Estimated by a model fitted to DFT

| crystal | system | method | result |
|---|---|---|---|
| 3C-SiC | C-site As with an adjacent C vacancy in the +1 charge state | ML-r2SCAN | energy barrier for diffusion (excluding formation) 5.7 eV |
| α-Al2O3 | vacancy-mediated W_Al (V_Al partner), q = 0 | ML-estimated HSE06 | migration barrier 2.93 eV |